Estimates, from a fitted model

Columns: ML-estimated Debye temperature [K]; ML-estimated highest phonon frequency [cm^-1]
Ge3RhYb | 240 261
Dy2NiSi2 | 370 346
HoPPt | 260 293
Ir0.4Mo0.6 | 400 259
O8PtW2 | 320 974
As3InSr3 | 240 212
NbTaZr | 190 229
Ca3Al2Sb4 | 250 321
ZrAs1.501Cu0.079Se0.39 | 350 260
Au0.76Lu0.24Al3 | 350 356
Co2S6Sr3 (R-3c) | 270 375
Ba0.85Ir4As0.05Se11.95 | 230 266
NaMn0.9Mg0.1As | 270 283
B0.85Br0.15 | 840 1107
Ge2TaW5 | 370 277
SbSiTa | 400 383
PdPtSe5 | 220 240
LaPt1.51Si0.49 | 220 301
Y4MgOs | 240 237
SrTe3 | 180 154
CaLiSb | 300 344
DyCd3Sb2.1P0.9 | 210 248
ClCu4Eu | 250 240
RuScSi2 | 470 436
Te2Pd0.8Pt0.2 | 210 184
As6Ba3Co3PrSn2 | 240 245
B2CPt | 470 1255
orthorhombic CrPYb (Pnma, no. 62) | 320 342
Zr3.77Pb0.23 | 250 195
Ge2RuY3 | 310 230
LiFeP0.8As0.2 | 400 427
Nb0.47Zr0.53 | 190 211